Rough figures, taken from calculations and perturbed at random

Calculations on a single F interstitial paired with the N-on-C substitution at nearest-neighbour distance in 4H-SiC (space group P63mc) with approximate HSE06 yield a pair binding energy for a Fermi level at mid-gap of 1.17 eV. With approximate HSE06, we obtain for one Mg atom in place of a host C atom as a nearest neighbour of the Ge_C substitutional defect in diamond (C) a binding energy with pair and constituents neutral of 2.79 eV. Calculations on the nearest-neighbour configuration of F at a site normally held by O and the O interstitial in hexagonal La2O3 with approximate HSE06 (remark: F_O–O_i(-1) has rearranged away from the named sites) yield a reaction energy gain for F_O(+1) + O_i(-2) → F_O–O_i(-1) of 1.44 eV. Calculations on a single Se atom replacing Si in the first coordination shell of Te occupying one Si site in diamond cubic Si (space group Fd-3m) with approximate HSE06 yield a binding energy with the Fermi level at the valence band's top of 0.09 eV.